Machine-learning estimates for possibly hypothetical materials.

Formula	Space group	System	Functional	Remark	Transition level ε(+/0) measured from the VBM [eV]
ordered Zn₀.₅Hg₀.₅SnAs₂	No. 82	Al replacing Zn (AlZn)	ML-r2SCAN+rVV10 with HSE06 band edges	further charges may be stable	0.18
magnesium tin oxide MgSnO₃	No. 140	Mg interstitial (Mgᵢ)	ML-HSE06	further charges may be stable	3.48
ordered Mg₀.₂₅Zn₀.₇₅S	No. 215	Rh replacing Zn (RhZn)	ML-DD-RSH-CAM	further charges may be stable	1.59
OTeTh	No. 129	Te-site vacancy (VTe)	ML-HSE06	further charges may be stable	1.07